Approximate values: calculated results with some random noise added.

The binding energy E$_b$ (positive if bound) for Al$_{Zr}$ (q = -1) + Ta$_{Zr}$ (q = +1) ⇌ (Al$_{Zr}$–Ta$_{Zr}$) (q = 0) obtained with approximate HSE06 for Al on Zr's site next to Ta on Zr's site in monoclinic ZrO2 (P21/c) is about 0.18 eV.
System: Hf on Al's site next to Si on Al's site in alpha-Al2O3 (R-3c); functional: approximate HSE06; (0/2+) thermodynamic transition level above the valence band edge: about 6.1 eV.
What does approximate r²SCAN give for the energy barrier for three-dimensional migration of N migration by the vacancy mechanism in InP (F-43m, zinc-blende, on P's site, paired with a vacancy of P, charge -1)? about 2.1 eV.
For a system consisting of P for Si in the film (site 3, with 7 Ti and 2 Si as neighbours) at a contact of amorphous Ti0.50(Si,Ge)0.50 on Si0.5Ge0.5, sample 2, the approximate HSE06 + SOC energy change on segregation from the bulk is -1.0 eV.
For a MoSeS/SnSe$_2$ heterobilayer (remark: this method failed a lab check: barrier for holes), the valence band offset ΔE$_v$ (positive if lower in MoSeS) at the approximate r2SCAN+rVV10 with HSE06 band edges level of theory is about -0.35 eV.
Based on approximate r2SCAN+rVV10 with HSE06 band edges, the valence band offset ΔE$_v$ (positive if lower in GeTe) for Fm-3m LiF(100) on Fm-3m GeTe(100) is estimated at -5.30 eV.
The approximate r2SCAN+rVV10 with HSE06 band edges prediction for the valence band offset ΔE$_v$ (positive if lower in AlInAs$_2$) of P2/c ScTaO4(110) on P-4m2 AlInAs2(100) [zincblende (110)] is about -4.1 eV.
Based on approximate r2SCAN+rVV10 with HSE06 band edges, the p-type SBH for anti-ThCr2Si2-type Gd$_2$BiO$_2$(001)/orthorhombic Bi$_2$SiO$_5$(100) (remark: this method failed a lab check: a barrier's change between two metals on one substrate; 4f levels left out) is estimated at 2.92 eV.
The predicted bulk-to-interface segregation energy ΔE$_{seg}$ (Si$_{0.75}$Ge$_{0.25}$ bulk reference) for Zn in place of Ge or Si at the interface of Si0.75Ge0.25 on Si(110) (0.6×10¹⁴ per cm²) (remark: the alloy is an ordered stand-in), using approximate r²SCAN, is about 0.0 eV.
For As migration by the vacancy mechanism in GaP (F-43m, zinc-blende, on P's site, paired with a vacancy of P, charge -1), we find the approximate r²SCAN energy barrier for three-dimensional migration to be 2.1 eV.
